Rough figures, taken from calculations and perturbed at random

At the approximate DFT-HSE06 level, an Al–N defect pair (Al_In–N_O) in bixbyite diindium trioxide shows a (+/0) defect level above the top of the valence band of 2.19 eV.
At the approximate DFT-HSE06 level, a B–Si defect pair (B_Si–Si_Hf) in zircon-type hafnium(IV) silicate shows a (-/2-) defect level above the top of the valence band of 6.07 eV.
At the approximate DFT-HSE06 level, C on O's site next to S on O's site in β-Ga2O3 [C2/m] (remark: C_O–S_O(+6) may not be converged; C_O–S_O(+4) may not be converged; the host may rearrange around C_O–S_O(+4); the host may rearrange around C_O–S_O(+6)) shows a (6+/4+) defect level above the top of the valence band of 1.25 eV.
According to approximate DFT-HSE06, an Al–Hf defect pair (Al_La–Hf_La) in hexagonal lanthanum sesquioxide [P-3m1, #164] (remark: the host may rearrange around Al_La–Hf_La(+2)) has a (2+/+) defect level above the top of the valence band of 0.46 eV.